Surrogate-model predictions

ML-HSE06 predicts that interstitial Mn paired with the Mg-on-Hf substitution at nearest-neighbour distance in polar orthorhombic HfO2 has a binding energy (positive if they attract) (Mg_Hf(-2) + Mn_i(+1) → Mg_Hf–Mn_i(-1)) of 1.03 eV.